Estimates, from a fitted model

Columns: ML-estimated static relative permittivity; ML-estimated band gap [electron-volts]
Cd2N6, 8.5 3.81
Ba3BeNb2O9, 33.4 3.67
Sr3Dy4O9, 19.4 5.33
Cs4Bi2C2O9, 12.0 3.53
Sr6CaSi3PdO15, 10.8 2.71
Rb2Ni2O3, 7.6 1.97
TlPb5S7 [P21/m], 68 1.12
Ca4NdIn3O10, 16.9 4.25
Ca2NiGe2O7, 13.1 4.09
Li3TaB0.0722P0.0038O4.115, 15.0 4.89
NaHSeS4, 8.1 2.50
KLaMo2O8, 10.7 4.01
Ba2CuIr2O7, 17.6 0.32
Sb2S5, 42.9 1.91
NaTi0.67W1.33O6, 20.7 3.33
NaAsO3BH3, 6.0 4.23
cubic Pb0.77Cd0.23F2 [Fm-3m], 23.8 5.44
cubic CsBr0.99Cl0.01 [Fm-3m], 6.3 7.19
monoclinic RbLa2NbO6 [C2/m], 22.6 4.31
Sm4Sb2O11, 17.9 4.40
orthorhombic CaGe2(BO4)2 [Pnma], 7.8 5.63
NaK2PH4, 7.8 3.03
Pt0.25Zr0.25Hf0.25Sn0.25O1.8As0.2, 16.3 2.63
Cu0.05Mg0.95O, 9.9 4.02